Estimates for ideal, clean interfaces

| Crystal | Method | Remark | Interfacial work of separation [J m-2] |
|---|---|---|---|
| tetragonal Mo₅Si₃(110)/cubic Na₂Se(110) | surrogate r2SCAN+rVV10 | this method failed a lab check: work of separation | 1.2 |
| cubic LuMg(100)/cubic SrF₂(111) | surrogate r2SCAN+rVV10 | this method failed a lab check: work of separation | 1 |
| Pa-3 PdAs2(100) on Fm-3m NbN(100) | surrogate r2SCAN+rVV10 | - | 1.7 |
| Rh(111) on BaO-terminated BaSnO₃(001) (cubic perovskite type) | surrogate r2SCAN+rVV10 | this method failed a lab check: a work of adhesion's change between two substrates | 0.9 |
| CsCl-type SmRh(110)/cubic MgPd(100) | surrogate r2SCAN+rVV10 | - | 2.7 |
| hexagonal Zr(0001)/monoclinic TaSb₂(101̄) | surrogate r2SCAN+rVV10 | - | 2.6 |
| orthorhombic Sr₃P₄(100)/rhombohedral RbHoO₂(0001) | surrogate r2SCAN+rVV10 | - | 0.3 |
| cubic ZrO₂(111)/rhombohedral MgB₉N(0001) | surrogate r2SCAN+rVV10 | - | 1.3 |
| cubic SrS(100)/CsCl-type TlCl(110) | surrogate r2SCAN+rVV10 | - | 0.6 |
| cubic LaCd(110)/tetragonal WSi₂(110) | surrogate r2SCAN+rVV10 | - | 2.6 |
| P6/mmm YCu5(10-10) on I4/m CsAgO(101) | surrogate r2SCAN+rVV10 | this method failed a lab check: work of separation | 0.9 |
| fcc Pb(111)/tetragonal MoSi₂(101) | surrogate r2SCAN+rVV10 | - | 1.6 |
| Immm V3B4(001) on P4/nmm CuMnAs(100) | surrogate r2SCAN+rVV10 | - | 3.5 |
| tetragonal Zr₂Ni(101)/bcc Cs(110) | surrogate r2SCAN+rVV10 | - | 0.7 |
| V(110) on TiO2-ended BaTiO3(001) (cubic perovskite structure) | surrogate r2SCAN+rVV10 | this method failed a lab check: a work of adhesion's change between two substrates | 3.4 |
| cubic NaCl(100)/cubic BeSe(110) | surrogate r2SCAN+rVV10 | - | 0.2 |
| hexagonal Re(0001)/orthorhombic Y₄C₅(100) | surrogate r2SCAN+rVV10 | - | 2.3 |
| monoclinic TaTe₂(201̄)/tetragonal Hf₃Si₂(110) | surrogate r2SCAN+rVV10 | - | 2.5 |
| P213 OsSi(100) on P4/mmm K2PtCl4(001) | surrogate r2SCAN+rVV10 | - | 0.4 |
| D03 Fe₃Al(110)/tetragonal AgInS₂(110) | surrogate r2SCAN+rVV10 | this method failed a lab check: work of separation | 2.3 |
| Fm-3m NdSb(100) on P2/c InTaO4(010) | surrogate r2SCAN+rVV10 | this method failed a lab check: work of separation | 1.1 |
| Fd-3m MgCu2(100) on P-31m CdAs2O6(10-10) | surrogate r2SCAN+rVV10 | this method failed a lab check: work of separation | 3.6 |
| orthorhombic Ag₂SO₄(011)/orthorhombic Ca₂SnO₄(010) | surrogate r2SCAN+rVV10 | - | 1.6 |
| cubic YMg(110)/stannite Ag₂ZnSnS₄(001) | surrogate r2SCAN+rVV10 | this method failed a lab check: work of separation | 2.2 |
| fcc Pt(111)/hexagonal perovskite Ba₅Ta₄O₁₅(0001) | surrogate r2SCAN+rVV10 | this method failed a lab check: work of separation | 0.7 |
| cubic LaSn₃(110)/tetragonal CuGaTe₂(110) | surrogate r2SCAN+rVV10 | this method failed a lab check: work of separation | 0.9 |
| tetragonal TiAl(110)/pyrite-type RuTe₂(100) | surrogate r2SCAN+rVV10 | this method failed a lab check: work of separation | 2 |
| hexagonal Mg(101̄0)/rhombohedral Ni₃C(011̄2) | surrogate r2SCAN+rVV10 | - | 3.1 |
| half-Heusler NbFeSb(110)/monoclinic ZnV₂O₆(001) | surrogate r2SCAN+rVV10 | - | 1.4 |
| tetragonal WSi₂(110)/cubic NaF(100) | surrogate r2SCAN+rVV10 | this method failed a lab check: work of separation | 0.6 |
| P-62m Pd2Ge(11-21) on Im-3m V(110) | surrogate r2SCAN+rVV10 | - | 4.1 |
| Pbcn W2C(101) on Fm-3m K2PtCl6(111) | surrogate r2SCAN+rVV10 | this method failed a lab check: work of separation | 1.8 |